Calculated results with some random noise added

{"formula": "wurtzite GaN", "case": "Li-F pair (Li_Ga–F_i)", "xc": "approximate HSE06 hybrid DFT", "remark": "Li_Ga–F_i can rearrange into a lower defect; F_i can rearrange into a lower defect", "pairing energy ((Li_Ga–F_i)′′ from Li_Ga′ + F_i′, energy cost of separating the pair) [eV]": 1.08}
{"formula": "diamond cubic Si", "sg": "#227", "case": "As-Ga pair (As_Si–Ga_Si)", "xc": "approximate HSE06 hybrid DFT", "pairing energy ((As_Si–Ga_Si)× from As_Si• + Ga_Si′, energy cost of separating the pair) [eV]": 0.76}